Approximate values from a learned model for known or invented materials (not calculations).

ML-r²SCAN with HSE06 band edges run on zinc scandium sulfide ZnSc2S4 (Fd-3m), vanadium incorporated on the Zn sublattice, in the growth that favours it most (remark: further charges may be stable) finished: formation energy with Fermi level in mid gap = 0.2 eV